# Neural-network predictions for known or invented materials (not first-principles results)

Within ML-r2SCAN meta-GGA, Nb₄ScZr₂P₆N [R3m] is found to have a shear modulus of 107 GPa. ThAs [P4/mmm] was studied in ML-r2SCAN+rVV10, where its shear modulus equals 48.5 GPa.